Estimated by a model fitted to DFT

Within ML-predicted hybrid DFT (HSE06), the Ti–Pd complex (TiSi–PdSi) in 4H-CSi is found to have a binding energy for Pd_Si^{+1} + Ti_Si^{0} → (Pd_Si–Ti_Si)^{+1} (isolated defects minus complex) of 0.08 eV. Within ML-estimated hybrid DFT (HSE06), Cu on Zr's site next to N on O's site in monoclinic ZrO2 (P21/c) is found to have a binding energy for Fermi level at the host's own trapped hole's level (isolated defects minus complex) of 2.24 eV. Within surrogate DFT (r2SCAN), Ta migration by the interstitial mechanism in ZnTe (F-43m) (zinc-blende, charge +5) is found to have a migration barrier of 1.73 eV. Within estimated hybrid DFT (HSE06), Ba on Ga's site next to Mg on Ga's site in wurtzite GaN (P63mc) (remark: shallow levels aren't counted) is found to have a (-1/-2) thermodynamic transition level above the valence band edge of 1.69 eV. The Sr–C complex (SrZr–CZr) in HfO4Zr (No. 7) (an ordered alloy) was studied in estimated hybrid DFT (HSE06), where its binding energy for n-type limit, EF = Ec (isolated defects minus complex) equals -0.44 eV. The Mn–Zr complex (Mn_i–Zr_In) in bixbyite In2O3 (No. 206) was studied in surrogate hybrid DFT (HSE06), where its binding energy for neutral defects (isolated defects minus complex) equals 0.05 eV. Sr on Ga's site next to a vacancy of As in zinc-blende GaAs (F-43m) was studied in ML-estimated hybrid DFT (HSE06), where its binding energy for Sr_Ga^{-1} + Va_As^{+3} → (Sr_Ga–Va_As)^{+2} (isolated defects minus complex) equals 1.98 eV. The S–C complex (SO–CGa) in β-Ga2O3 (No. 12) was studied in ML-estimated hybrid DFT (HSE06), where its binding energy for Fermi level at the host's own trapped hole's level (isolated defects minus complex) equals 0.66 eV. In_i diffusion in rhombohedral AlLaO3 (No. 167) (q=+1) was studied in surrogate DFT (r2SCAN), where its migration barrier equals 1.12 eV. Within estimated hybrid DFT (HSE06), the Na–In complex (Na_i–In_Ga) in cubic GaP is found to have a binding energy for In_Ga^{0} + Na_i^{+1} → (In_Ga–Na_i)^{+1} (isolated defects minus complex) of 0.08 eV. Within ML-predicted hybrid DFT (HSE06), the Ti–Sr complex (TiGa–SrZn) in GaInO4Zn (No. 10) (an ordered alloy) is found to have a binding energy for Sr_Zn^{0} + Ti_Ga^{+1} → (Sr_Zn–Ti_Ga)^{+1} (isolated defects minus complex) of 0.11 eV. Within ML-hybrid DFT (HSE06), the Na–K complex (Na_i–K_i) in cubic AsB (No. 216) is found to have a binding energy for neutral defects (isolated defects minus complex) of 0.13 eV. C on Se's site next to Nb on Zn's site in zinc-blende ZnSe (F-43m) was studied in ML-hybrid DFT (HSE06) (remark: shallow levels aren't counted), where its acceptor ionization energy (0/-1) equals 0.66 eV. Lu on Al's site next to Zr on Al's site in alpha-Al2O3 (R-3c) was studied in surrogate hybrid DFT (HSE06), where its binding energy for Lu_Al^{0} + Zr_Al^{-1} + e⁻ → (Lu_Al–Zr_Al)^{-2} (isolated defects minus complex) equals 1.04 eV. Within estimated hybrid DFT (HSE06), the Te–B complex (TeO–BGe) in rutile GeO2 (remark: shallow levels aren't counted) is found to have a (+3/+1) thermodynamic transition level below the conduction band edge of 2.67 eV. Br_i diffusion in zinc-blende CdTe (No. 216) (q=+1) was studied in estimated hybrid DFT (HSE06), where its migration barrier equals 0.67 eV.